{"formula": "P42/mnm Bi2MgO6 (100)/Fm-3m NaI (100) interface", "xc": "ML-r2SCAN+rVV10", "shortest nearest-neighbour distance across the interface [Å]": 2.22}
{"formula": "P21/m ZrS3 (001)/Amm2 BaTiO3 (100) interface", "xc": "ML-r2SCAN+rVV10", "shortest nearest-neighbour distance across the interface [Å]": 2.98}
{"formula": "P6322 Ni3N (0001)/Fm-3m Pt (111) interface", "xc": "ML-r2SCAN+rVV10", "shortest nearest-neighbour distance across the interface [Å]": 2.49}
{"formula": "I4/mcm Pt3Ge (112)/I-42m Cu2HgGeS4 (110) interface", "xc": "ML-r2SCAN+rVV10", "shortest nearest-neighbour distance across the interface [Å]": 2.28}
{"formula": "P63/mmc Tb (10-10)/I4mm Pb2ZrTiO6 (110) [perovskite (100)] interface", "xc": "ML-r2SCAN+rVV10", "shortest nearest-neighbour distance across the interface [Å]": 2.21}
{"formula": "P6/mmm TaB2(0001) on Fm-3m Al(111)", "xc": "ML-r2SCAN+rVV10", "shortest nearest-neighbour distance across the interface [Å]": 2.66}
{"formula": "Fm-3m Au (111)/P63/mmc Cd (0001) interface", "xc": "ML-r2SCAN+rVV10", "shortest nearest-neighbour distance across the interface [Å]": 2.76}
{"formula": "Fm-3m Cu (111)/I4/mcm AgAuF4 (101) interface", "xc": "ML-r2SCAN+rVV10", "shortest nearest-neighbour distance across the interface [Å]": 1.98}